Learned estimates of DFT results for real and hypothetical materials (not simulated directly)

According to ML-r2SCAN+rVV10, V2Hg2Se4S3 (P1, triclinic) has an estimated band gap of 0.54 eV.
According to ML-r2SCAN+rVV10, BaAcLiTe2Se (P21/c, monoclinic) has an estimated band gap of 1.76 eV.